crystal & space group & case & functional & remark & result \\
\hline
Fe2RhPt5 & Pbam & (111) surface & ML-RPBE & - & RPBE adsorption energy of O 0.6 eV \\
PbTe & Fm$\bar{3}$m & fluorine-for-tellurium substitution & ML-DD-RSH-CAM & further charges may be stable & (+/0) defect level above the top of the valence band 0.9 eV \\
TiWO$_{4}$ & I4$_{1}$md & - & ML-r²SCAN+U & - & shear modulus of elasticity 98 GPa \\
AlInN$_{2}$ & Pna2$_{1}$ & iodine-for-nitrogen substitution & an ML model of the study of a defect (r²SCAN, against HSE06's band edges) & further charges may be stable & defect formation energy at mid-gap under the most favorable growth conditions 4.2 eV \\
Mg$_{25}$Cs$_{2}$Cl$_{52}$ & P1 & - & ML-r²SCAN+rVV10 & - & formation energy -2.2 eV atom⁻¹ \\
Ge2SbRuO6 & R-3m & - & ML-r²SCAN & - & predicted bandgap 0.1 eV \\
(0 1 1) AgGdBaO$_{3}$ surface & P2$_{1}$/m & - & ML-r²SCAN & - & E$_{surf}$ 0.7 J/m2 \\
TiSb & Cmcm & - & ML-GGA-PBEsol & - & electron-phonon resistivity at 300 K 69 μΩ·cm \\
amorphous Sn$_{24.3}$Te$_{9}$O$_{66.7}$ & - & - & ML-r²SCAN+rVV10 & a learned potential made the glass & modulus of elasticity in tension 96 GPa \\
(0 1 0) Re$_{2}$Mg$_{4}$AgH$_{13}$ surface & Cm & from the bulk band edges & ML-r²SCAN & - & E$_{vac}$ − E$_{VBM}$ 4.6 eV \\
Mg3(BO3)2 & P-1 & - & ML-r²SCAN & - & clamped-ion dielectric permittivity ε(∞) 2.7 \\
amorphous Al61Ta22Si17 oxide & - & - & ML-r²SCAN with HSE06's shift & a learned potential made the glass; this method failed a lab check & predicted optical gap E$_{opt}$ from Tauc extrapolation 5.1 eV \\
ZnHgSe$_{2}$ & P$\bar{4}$m2 & temp. 300 K & ML-r²SCAN+rVV10 & - & lattice thermal conductivity κ$_{pure}$ of isotopically pure material 1.2 W/(m·K) \\
FeSbO$_{2}$H$_{2}$ & C2/c & - & ML-r²SCAN+U and PBEsol+U & - & static relative permittivity 16 \\
amorphous As65Y21Ti14 oxide & - & - & ML-r²SCAN & a learned potential made the glass & ΔE$_{form}$ -2.4 eV atom⁻¹ \\
NaTaO$_{3}$/BiGaO$_{3}$ heterojunction, strained to SrTiO$_{3}$ (001) & - & - & an ML model of a dielectric-dependent hybrid+SOC & this method failed a lab check & hole barrier from the first layer into the second layer -1.2 eV \\
ReNb$_{3}$Ti$_{6}$Sc$_{2}$Sb$_{8}$ & P6$_{3}$/mmc & - & ML-GGA-PBEsol & - & electron-phonon resistivity at 300 K 102 μΩ·cm \\
PbAsO$_{2}$I & I4mm & - & ML-r²SCAN & - & K$_{0}$ 35 GPa \\
CaTm$_{2}$Se$_{4}$ & R3m & - & ML-r²SCAN+rVV10 & - & CBM effective mass 0.6 m_0 \\
Sn$_{8}$NiCa$_{4}$P$_{8}$ & R$\bar{3}$m & - & ML-r²SCAN & - & K$_{0}$ 55 GPa \\
Zr$_{3}$CeO$_{8}$ & P1 & Ce–Zr exchange defect, charge: 0 & ML-r²SCAN & - & antisite pair formation energy (nearby sites) -0.1 eV \\
U$_{6}$K$_{4}$Se$_{2}$I$_{3}$Br$_{3}$O$_{14}$ & P$\bar{1}$ & - & ML-r²SCAN & - & CBM effective mass 19 m_0 \\
Mg4InSbO8 & Cmmm & In and Sb on each other's sites, charge: 0 & ML-r²SCAN & - & antisite pair formation energy (nearby sites) 1.1 eV \\
Bi & R$\bar{3}$m & dilute solid solution of tellurium & ML-r²SCAN+rVV10 & - & E$_{sol}$ relative to the pure solute element -0.1 eV \\